Estimates, from a fitted model

ML-estimated effective electron mass [m₀]
KBi<sub>3</sub>Se<sub>5</sub> (potassium bismuth selenide) 0.17
BaAl<sub>2</sub>Se<sub>4</sub> (barium aluminum selenide) 0.49
Lu<sub>2</sub>MgO<sub>4</sub> (lutetium magnesium oxide) 0.50
Pb<sub>0.9</sub>Sn<sub>0.1</sub>S (lead tin sulfide) 0.11
HMg<sub>2</sub>N 0.42
Cd3Ga6Bi4Pb6S24 0.35
PtBr<sub>2</sub> (platinum bromide) 1.0
Ce<sub>2</sub>O<sub>12</sub>Te<sub>3</sub> 3.0
Cd<sub>1.45</sub>In<sub>1.1</sub>O<sub>4</sub>Pt<sub>0.0135</sub>Sn<sub>0.4365</sub> 0.19
Cd<sub>1.45</sub>In<sub>0.88</sub>Al<sub>0.22</sub>Sn<sub>0.45</sub>O<sub>4</sub> 0.22
PtF<sub>3</sub> (platinum fluoride) 3.3
Ge<sub>0.3</sub>Si<sub>0.7</sub>O<sub>2</sub> 0.55
Al<sub>0.5</sub>Rh<sub>0.5</sub>N (aluminum rhodium nitride) 0.70
As<sub>6</sub>CdGeMn<sub>9</sub>P<sub>2</sub> 1.0
Al<sub>0.88</sub>Ga<sub>0.12</sub>N (aluminum gallium nitride) 0.35
AlZn3InO6 0.29
H<sub>6</sub>Ho<sub>3</sub>O<sub>9</sub>Y (P-1) 0.68
SrZn<sub>6</sub>Se<sub>7</sub> (strontium zinc selenide) 0.16
Ce<sub>0.01</sub>Pb<sub>0.99</sub>S (cerium lead sulfide) 0.09
Sr0.95La0.05SnO3 0.38
BiAl2S4 1.5
ordered Al<sub>0.5</sub>Ga<sub>0.5</sub>Sb 0.10
ZnBi<sub>2</sub>S<sub>4</sub> (zinc bismuth sulfide) 0.36
chalcopyrite CdSb<sub>2</sub>Si 0.051
B<sub>2</sub>Se<sub>3</sub> 0.72
Al<sub>0.67</sub>In<sub>0.33</sub>N (aluminum indium nitride) 0.29
BaFe<sub>2</sub>SnO<sub>6</sub> (barium iron tin oxide) (R-3) 6.7
Cu<sub>0.85</sub>Zn<sub>0.15</sub>Cl (copper zinc chloride) 0.44
Br<sub>5</sub>CNa 1.0
Mg<sub>4</sub>OPSb 0.31
Cd<sub>1.45</sub>In<sub>1.1</sub>Pt<sub>0.225</sub>Pd<sub>0.225</sub>S<sub>4</sub> 0.41
GeSb (C2/m) 0.19